Estimated by a model fitted to DFT

Calculations on the first-neighbour pair formed by Si at a site normally held by Hf and P occupying one Hf site in monoclinic HfO2 with surrogate HSE06 yield a binding energy with pair and constituents neutral of 0.74 eV. With ML-predicted r2SCAN, we obtain for the Nb_Mo-V_Mo pair in Mo (Im-3m) (bcc) a kinetic barrier to long-range diffusion of 1.51 eV. With ML-predicted HSE06, we obtain for the O_i-Zr_i pair in HfZrO4 (Pc) (an ordered alloy) a binding energy when E_F lies at mid-gap of 2.09 eV. Calculations on vacancy-mediated Mg_Si (V_Si partner) with charge +2 in SiC (4H) with ML-estimated HSE06 yield a migration barrier of 4.97 eV. With surrogate HSE06, we obtain for W occupying one Al site in the first coordination shell of Zr on the Al sublattice in wurtzite AlN (P63mc) a charge-conserving binding energy for W_Al(+3) + Zr_Al(+1) → W_Al–Zr_Al(+4) of -1.58 eV. With surrogate HSE06, we obtain for the Li interstitial immediately neighbouring the O vacancy in B4 ZnO a pair binding energy (v_O(0) + Li_i(+1) → v_O–Li_i(+1)) of 0.1 eV. Calculations on a vacancy left by a missing Mg atom as a nearest neighbour of the F interstitial in rock-salt MgO with ML-predicted HSE06 (remark: shallow levels aren't counted) yield a CBM-referenced depth of ε(-2/-3) of 3.72 eV. With estimated HSE06, we obtain for C on Ga's site next to Zr on Ga's site in β-Ga2O3 (C2/m) a defect-pair binding energy for C_Ga(+2) + Zr_Ga(+1) → C_Ga–Zr_Ga(+3) of -0.27 eV. Calculations on vacancy-mediated C_Se (V_Se partner) in charge state 0 in zinc-blende ZnSe with ML-predicted r2SCAN yield a migration barrier of 2 eV. With estimated HSE06, we obtain for a Ge interstitial next to a N_i interstitial in germanium an equilibrium binding energy at the conduction band's bottom of 1.64 eV. Calculations on substitutional P on the O site next to Li substituting for Sn in rutile SnO2 with ML-estimated HSE06 yield a binding energy at E_F = mid-gap of 6.42 eV. Calculations on F substituting for N and Si at a site normally held by N side by side in cubic BN with estimated HSE06 (remark: shallow levels aren't counted) yield a depth of the 0/-1 level below the CBM of 1.35 eV.